Surrogate-model predictions

Crystal, Symmetry, System, Method, Remark, Result
3C-SiC, "F4̄3m, cubic", Be–H defect pair (Beᵢ–Hᵢ), estimated HSE06 hybrid DFT, -, "pair binding energy (Beᵢ[2+] + Hᵢ[+] -> (Beᵢ-Hᵢ)[3+], > 0 is attractive) -0.66 eV"
hexagonal BN, -, Mg–vacancy defect pair (Mg_B–V_B), estimated HSE06 hybrid DFT, -, "pair binding energy (Mg_B[0] + V_B[0] -> (Mg_B-V_B)[0], > 0 is attractive) 3.91 eV"
bixbyite In2O3, Ia-3, Ba on In's site next to Be on In's site, ML-predicted HSE06 hybrid DFT, -, "pair binding energy (neutral pair from neutral constituents, > 0 is attractive) 1.71 eV"
MgO, Fm-3m, Ga on Mg's site next to interstitial Co, estimated HSE06 hybrid DFT, -, "pair binding energy (Ga_Mg[-] + Coᵢ[0] -> (Ga_Mg-Coᵢ)[-], > 0 is attractive) 0.84 eV"
Si, -, Ag–In defect pair (Ag_Si–In_Si), surrogate HSE06 hybrid DFT, -, "pair binding energy (Ag_Si[+] + In_Si[-] -> (Ag_Si-In_Si)[0], > 0 is attractive) 1.37 eV"
alpha-Al2O3, R-3c, C on Al's site next to interstitial Cu, ML-predicted HSE06 hybrid DFT, shallow levels aren't counted, (3-/4-) thermodynamic transition level above the valence band edge 7.27 eV
GaN, -, vacancy–Na defect pair (V_N–Naᵢ), estimated HSE06 hybrid DFT, -, "pair binding energy (V_N[-] + Naᵢ[+] -> (V_N-Naᵢ)[0], > 0 is attractive) 1.22 eV"
2H-MoS2, P63/mmc, Hf on Mo's site next to Hf on Mo's site, ML-predicted HSE06 hybrid DFT, -, "pair binding energy (Hf_Mo[-] + Hf_Mo[-] -> (Hf_Mo-Hf_Mo)[2-], > 0 is attractive) 0.06 eV"
2H-WSe2, P63/mmc, Ga on W's site next to interstitial K, ML-predicted HSE06 hybrid DFT, shallow levels aren't counted, (0/-) thermodynamic transition level above the valence band edge 0.27 eV
monoclinic HfO₂, "P2₁/c, monoclinic", Ca–Li defect pair (Ca_Hf–Li_Hf), ML-estimated HSE06 hybrid DFT, shallow levels aren't counted, (-/2-) thermodynamic transition level above the valence band edge 1.58 eV
monoclinic ZrO2, P21/c, Ba on Zr's site next to Fe on Zr's site, ML-HSE06 hybrid DFT, -, "pair binding energy (Ba_Zr[0] + Fe_Zr[0] -> (Ba_Zr-Fe_Zr)[0], > 0 is attractive) 1.13 eV"
zinc-blende InP, F-43m, interstitial Cl next to interstitial N, ML-predicted HSE06 hybrid DFT, shallow levels aren't counted, (2+/+) thermodynamic transition level above the valence band edge 0.24 eV
zinc-blende Si₀.₅Ge₀.₅, -, "As–Fe defect pair (As_Si–Feᵢ), atomically ordered alloy", estimated HSE06 hybrid DFT, -, "pair binding energy (As_Si[+] + Feᵢ[0] -> (As_Si-Feᵢ)[+], > 0 is attractive) 0.03 eV"
AlN, -, Ge–La defect pair (Ge_Al–La_Al), ML-predicted HSE06 hybrid DFT, -, "pair binding energy (Ge_Al[-] + La_Al[0] -> (Ge_Al-La_Al)[-], > 0 is attractive) 0.45 eV"
hexagonal GeO₂, -, Mo–Ti defect pair (Mo_Ge–Ti_Ge), estimated HSE06 hybrid DFT, -, "pair binding energy (Mo_Ge[2+] + Ti_Ge[0] -> (Mo_Ge-Ti_Ge)[2+], > 0 is attractive) 0.22 eV"
wurtzite ZnO, P63mc, C on O's site next to Na on Zn's site, surrogate HSE06 hybrid DFT, -, "pair binding energy (C_O[0] + Na_Zn[-] -> (C_O-Na_Zn)[-], > 0 is attractive) -0.24 eV"
Si₂N₂O, "Cmc2₁, orthorhombic", "migration of the Cu interstitial, orthorhombic, q=+2", estimated r2SCAN meta-GGA, -, migration barrier 0.43 eV
β-Ga₂O₃, -, F replacing O complexed with vanadium at an interstitial site, surrogate HSE06 hybrid DFT, -, "pair binding energy (F_O[+] + vanadiumᵢ[+] -> (F_O-vanadiumᵢ)[2+], > 0 is attractive) -0.32 eV"
CaF₂, "Fm3̄m, cubic", "migration of the Ga interstitial, fluorite-type, q=-1", ML-estimated r2SCAN meta-GGA, -, migration barrier 0.76 eV
WS₂, "P6₃/mmc, hexagonal", "migration of the Lu interstitial, bulk 2H, q=+3", estimated r2SCAN meta-GGA, -, migration barrier 1.36 eV
GaSb, -, O–H defect pair (O_Sb–Hᵢ), ML-estimated HSE06 hybrid DFT, -, "pair binding energy (O_Sb[+] + Hᵢ[+] -> (O_Sb-Hᵢ)[2+], > 0 is attractive) 0.94 eV"
zinc-blende ZnSe, -, complex of K at the Zn position and Y at the Zn position, estimated HSE06 hybrid DFT, -, "pair binding energy (K_Zn[-] + Y_Zn[+] -> (K_Zn-Y_Zn)[0], > 0 is attractive) 0.32 eV"
β-Si₃N₄, -, Ca–vacancy defect pair (Ca_Si–V_Si), ML-HSE06 hybrid DFT, shallow levels aren't counted, (4-/5-) thermodynamic transition level above the valence band edge 3.77 eV
GaAs, -, Mn–Na defect pair (Mn_Ga–Naᵢ), surrogate HSE06 hybrid DFT, -, "pair binding energy (Mn_Ga[0] + Naᵢ[+] -> (Mn_Ga-Naᵢ)[+], > 0 is attractive) 0.21 eV"
tetragonal TiSrO₃, "I4/mcm, tetragonal", Li–Te defect pair (Li_Ti–Te_O), surrogate HSE06 hybrid DFT, shallow levels aren't counted, (+/-) thermodynamic transition level above the valence band edge 1.52 eV
C, "Fd3̄m, cubic", Cr–Li defect pair (Crᵢ–Liᵢ), estimated HSE06 hybrid DFT, shallow levels aren't counted, (2+/+) thermodynamic transition level above the valence band edge 2.08 eV
AlAs, F-43m, "Au migration by the interstitial mechanism, zinc-blende, charge -1", surrogate r2SCAN meta-GGA, -, migration barrier 0.71 eV
wurtzite BeO, -, Mo–Fe defect pair (Mo_Be–Feᵢ), ML-HSE06 hybrid DFT, -, "pair binding energy (Mo_Be[2+] + Feᵢ[+] -> (Mo_Be-Feᵢ)[3+], > 0 is attractive) -1.45 eV"
ZnS, "F4̄3m, cubic", "migration of the vanadium interstitial, zinc-blende, q=+1", ML-estimated HSE06 hybrid DFT, -, migration barrier 1.08 eV
hexagonal La₂O₃, -, C–Fe defect pair (C_La–Feᵢ), ML-HSE06 hybrid DFT, -, "pair binding energy (C_La[5-] + Feᵢ[0] -> (C_La-Feᵢ)[5-], > 0 is attractive) 1.82 eV"
rutile SnO2, P42/mnm, Sc on Sn's site next to interstitial Ni, ML-HSE06 hybrid DFT, -, "pair binding energy (EF = Ev + Eg/2, > 0 is attractive) 1.5 eV"
TiO₂, "P4₂/mnm, tetragonal", "migration of the Fe interstitial, rutile, q=+3", ML-predicted r2SCAN meta-GGA, -, migration barrier 1.07 eV